# Estimates from a network trained on simulations for real and hypothetical materials

When Ba3Zn6Si4UO20 [P1] is calculated with ML-HSE06, the predicted E$_g$^dir (with SOC) is 3.93 eV. When GdPa5InFe4 [P-3m1] is calculated with ML-r2SCAN, the cohesion energy is 5.22 eV/atom. When Mo on AlN(0001) is calculated with ML-r2SCAN with HSE06 band edges (remark: this method failed a lab check), the φ$_{Bp}$ is 2.92 eV. When NaC$_4$ONH$_7$Cl [C2/m] is calculated with ML-r2SCAN+rVV10 and r2SCAN, the absolute infrared intensity of the most intense band is 751 km/mol. When AlGaAg$_2$Te$_4$ [I-4] is calculated with ML-r2SCAN+rVV10, the A$_U$ is 0.88. When RhBaSb$_2$ [Cmcm] is calculated with ML-r2SCAN+rVV10, the minimum Drude plasma frequency over polarization directions is 2.42 eV. When Fm-3m SrCl2(110) on P-3m1 CaZn2P2(0001) is calculated with ML-r2SCAN+rVV10, the dipole-induced potential shift at the interface is -1.12 eV. We ran ML-r2SCAN+U shifted to the HSE06 gap on TaNi$_2$Na$_2$O$_6$ [C2/m] and found that its absorption threshold for vertical transitions at α = 10 μm⁻¹ is 1.94 eV.